Machine-learning estimates, not calculations

| Crystal | Theory | Remark | Work of separation W_sep [J/m^2] |
|---|---|---|---|
| α-Ti3AlC2 (0001) on hexagonal Ru (10-10) | ML-predicted r2SCAN+rVV10 | - | 5.53 |
| hexagonal Tb (10-11) on cubic SrF2 (111) | ML-predicted r2SCAN+rVV10 | this method failed a lab check: work of separation | 0.58 |
| Cmcm BaPd(010) on P63/mmc K3Bi(0001) | ML-predicted r2SCAN+rVV10 | this method failed a lab check: work of separation | 0.39 |
| orthorhombic MoP2 (010) on orthorhombic AlGaN2 (010) [wurtzite (10-10)] | ML-predicted r2SCAN+rVV10 | this method failed a lab check: work of separation | 2.17 |
| tetragonal AgYTe2 (001) on tetragonal Ba2OTe (001) | ML-predicted r2SCAN+rVV10 | - | 0.5 |
| P63/mmc PdTe(10-10) on Im-3m Cr(100) | ML-predicted r2SCAN+rVV10 | - | 2.46 |
| Pm-3m NbRh3(110) on Pm-3m HfRu(110) | ML-predicted r2SCAN+rVV10 | - | 4.7 |
| cubic LaH2 (110) on tetragonal Sr2TiO4 (001) | ML-predicted r2SCAN+rVV10 | this method failed a lab check: work of separation | 1.27 |
| I4/mmm Y2BiO2(001) on R-3m PtTe(0001) | ML-predicted r2SCAN+rVV10 | - | 2.04 |
| Pm-3m TiTc(111) on P63/mmc Ti(10-10) | ML-predicted r2SCAN+rVV10 | - | 5.61 |
| cubic Ca3SnO (110) on half-Heusler LiAlSi (110) | ML-predicted r2SCAN+rVV10 | - | 0.96 |
| fcc Pb (100) on hexagonal Nb5N6 (10-12) | ML-predicted r2SCAN+rVV10 | - | 1.11 |
| fcc Pd (100) on orthorhombic CuTe (001) | ML-predicted r2SCAN+rVV10 | - | 1.93 |
| hexagonal NdGa2 (10-12) on trigonal CaMg2Sb2 (0001) | ML-predicted r2SCAN+rVV10 | this method failed a lab check: work of separation | 1.41 |
| CaCu5-type YCo5 (0001) on rhombohedral PdCoO2 (01-15) | ML-predicted r2SCAN+rVV10 | - | 3.01 |
| I4/mmm Tb2O2Te(103) on P4/nmm SrHCl(001) | ML-predicted r2SCAN+rVV10 | - | 0.55 |
| CsCl-type TbZn (100) on trigonal Ge2Sb2Te5 (0001) | ML-predicted r2SCAN+rVV10 | this method failed a lab check: work of separation | 2.28 |
| Fm-3m NiSi2(111) on F-43m BeSe(111)A | ML-predicted r2SCAN+rVV10 | this method failed a lab check: work of separation | 1.05 |
| α-Ti3SiC2 (0001) on hexagonal LaGa2 (10-11) | ML-predicted r2SCAN+rVV10 | - | 2.91 |
| hexagonal Hf5Al3N (10-11) on orthorhombic InS (010) | ML-predicted r2SCAN+rVV10 | this method failed a lab check: work of separation | 2.64 |
| cubic AcH2 (111) on cubic PbS (100) | ML-predicted r2SCAN+rVV10 | this method failed a lab check: work of separation | 1.33 |
| Fd-3m TiW(100) [bcc (100)] on Fd-3m NdMg2(111) | ML-predicted r2SCAN+rVV10 | - | 2.59 |
| B27-TiB (210) on α2-Ti3Al (10-10) | ML-predicted r2SCAN+rVV10 | - | 4.2 |
| cubic ZrRu (110) on rhombohedral TlSbTe2 (11-20) | ML-predicted r2SCAN+rVV10 | this method failed a lab check: work of separation | 2.08 |
| cubic ZrRu (100) on tetragonal La2O2Te (101) | ML-predicted r2SCAN+rVV10 | this method failed a lab check: work of separation | 1.54 |
| cubic CoSi (100) on tetragonal Ba2PbO4 (001) | ML-predicted r2SCAN+rVV10 | this method failed a lab check: work of separation | 2.34 |
| Cmcm ZrGe2(021) on I-42d CuGaSe2(110) | ML-predicted r2SCAN+rVV10 | this method failed a lab check: work of separation | 0.98 |
| L12 VIr3 (110) on hexagonal Ta3AlC2 (0001) | ML-predicted r2SCAN+rVV10 | - | 6.32 |
| cubic LaS (100) on stannite Cu2CdGeTe4 (001) | ML-predicted r2SCAN+rVV10 | this method failed a lab check: work of separation | 1.25 |
| orthorhombic PtGe2 (010) on rhombohedral MoB2 (01-12) | ML-predicted r2SCAN+rVV10 | - | 2.51 |
| cubic FeRh (100) on tetragonal Bi2O2Se (101) | ML-predicted r2SCAN+rVV10 | this method failed a lab check: work of separation | 2.13 |
| Fm-3m Cu(111) on I4/mmm Ba2ZrO4(001) | ML-predicted r2SCAN+rVV10 | this method failed a lab check: work of separation | 0.87 |